Rough figures, taken from calculations and perturbed at random.

Evaluating the binding energy E_b (neutral defects, isolated defects minus complex) for Ge on Al's site next to Ge on Al's site in wurtzite AlN (P63mc) with approximate HSE gives 1.40 eV.
Approximate r²SCAN E(As site, bulk In0.5Al0.5As) − E(main interface site) for N_As or N_P at the In0.5Al0.5As/InP(001) interface (incorporated dose: 1.43x10^14 at/cm2): -0.3 eV.
Q: What is the approximate r²SCAN work of separation W_sep without relaxation for In on a-HfO2 (remark: a learned potential made the glass)? A: 0.3 J/m2.
Note that the approximate r2SCAN+rVV10 work of interfacial separation for a cubic NiAl(110)/tetragonal MoO2(100) stack is about 1.70 J/m2.
Note on a complex of Zn-site Si and O-site F in wurtzite ZnO: ΔE relative to the closest pair (lowest found, q = +3, d = 3.79 Å) with approximate r²SCAN is about -0.56 eV.
Checked the approximate r2SCAN+rVV10 work of interfacial separation for a cubic Mg2Si(110)/orthorhombic Ag2SiO3(011) stack and got 3.1 J/m2.
The approximate HSE06+SOC value of the hole barrier from CdS0.5625Se0.4375 into Zn0.1875Mg0.8125S0.625Te0.375 for a CdSSe (43.75% Se)/Zn0.1875Mg0.8125S0.625Te0.375 heterostructure grown on InP(001) is about -0.3 eV.
Within approximate HSE, the (-/2-) double acceptor level below the conduction band for a complex of a H interstitial defect and O-site F in cubic Y2O3 (Ia-3) comes to about 0.22 eV.
As for Fm-3m InTe(111) on C2/c CaAl4O7(110) (remark: this method failed a lab check: work of separation), the work of interfacial separation with approximate r2SCAN+rVV10 comes out at about 1.00 J/m2.
What does approximate HSE give for the binding energy E_b (neutral defects, isolated defects minus complex) of a complex of a H interstitial defect and Y-site Hf in cubic Y2O3 (Ia-3)? about 4.2 eV.
Question: For the interface of In0.5Al0.5As grown on (001) InP, what is the hole barrier from In0.5Al0.5As into InP in approximate HSE? Answer: about 0.12 eV.
At the approximate r2SCAN+rVV10 level, the ideal work of separation (unrelaxed) for 1L-MoSSe (S side down) in contact with Ti3C2Cl2 is 0.04 J/m2.
The approximate HSE data give the (3+/+) transition level below the conduction band for C on O's site next to interstitial Cu in α-Al2O3 (R-3c) (remark: the host may rearrange around C_O–Cu_i(+3); a level of C_O–Cu_i may be missing) as about 5.83 eV.
We consider the interface of In0.25Ga0.75As grown on (001) GaAs, for which the approximate r²SCAN hole barrier from In0.25Ga0.75As into GaAs is 0.14 eV.
The table lists the approximate r2SCAN (Ansatz, relaxing) grain boundary segregation energy per defect for the vacancy-containing Σ19(116) copper grain boundary (spacious atomic site vacant) as about -0.09 eV.
Approximate r²SCAN predicts the formation energy ΔE_f per vacancy for V_Cu-mediated Au_Cu diffusion in fcc Cu (Fm-3m) to be 1.06 eV.
